compound; symmetry; theory; interband ε2 at 1.5 eV
scandium hafnium sulfide Sc2HfS; P4/mmm, #123; ML-DFT-r2SCAN; 19.1
Ag3SnTe4; I-42m; ML-r2SCAN+rVV10; 4.34
indium telluride In2Te; Cmcm, #63; ML-r2SCAN+rVV10; 33.5
RhNi2Nb3Ti2Ta2; P21/c, #14; ML-DFT-r2SCAN; 40.9
vanadium cobalt silicide VCoSi3; Cmcm, #63; ML-DFT-r2SCAN; 22.5
Ni-Pt-Al compound Ni2PtAl; Fm-3m, #225; ML-DFT-r2SCAN; 27.5
calcium platinum silicide Ca3Pt4Si4; Immm, #71; ML-DFT-r2SCAN; 19.4
La-Au-In compound La4AuIn12; Im-3m, #229; ML-DFT-r2SCAN; 36.5